Approximate values from a learned model for materials that may not exist

tetragonal lead titanate (100)/rubidium germanium iodide (100) stack
functional: ML-r²SCAN+rVV10 with HSE06 band edges
valence-band edge of PbTiO3 above that of RbGeI3: -1.83 eV

V3B2(100)/tantalum oxynitride (100)
functional: ML-r²SCAN+rVV10 with HSE06 band edges
remark: this method failed a lab check
n-type SBH: 0.39 eV

La2IrPdCu [P4/nmm]
functional: ML-r²SCAN
formation energy: -0.62 eV/atom

Ga7 Ir3 Ta20 [#6]
functional: ML-r²SCAN
electron-phonon resistivity at 300 K: 101 μΩ-cm